Estimates for ideal, clean interfaces

## trigonal Ni2In3(01-11) on cubic GaSb(100)
estimated r2SCAN+rVV10 results
remark: this method failed a lab check: work of separation
ideal work of separation (W_sep): 1.4 J m⁻²

## monoclinic ScNbO4(11-1) on monoclinic Y2GeO5(10-1)
estimated r2SCAN+rVV10 results
ideal work of separation (W_sep): 1.5 J m⁻²

## hexagonal MoN(10-10) on trigonal TiS2(0001)
estimated r2SCAN+rVV10 results
remark: this method failed a lab check: work of separation
ideal work of separation (W_sep): 1.2 J m⁻²

## Bi(0001) on YF3(010) (β-YF3 type)
estimated r2SCAN+rVV10 results
remark: this method failed a lab check: a work of adhesion's change between two substrates
separation work: 0.2 J m⁻²

## cubic HfO2(111) on β-Ba2TiO4(010)
estimated r2SCAN+rVV10 results
ideal work of separation (W_sep): 1 J m⁻²

## Pbam Y4C5(110) on P-62m Pd2Ge(10-10)
estimated r2SCAN+rVV10 results
ideal work of separation (W_sep): 2.8 J m⁻²

## R-3m Bi3Se4(0001) on Fm-3m ScSe(100)
estimated r2SCAN+rVV10 results
ideal work of separation (W_sep): 0.9 J m⁻²

## hexagonal Cd(10-11) on hexagonal AlN(11-20)
estimated r2SCAN+rVV10 results
remark: this method failed a lab check: work of separation
ideal work of separation (W_sep): 1.1 J m⁻²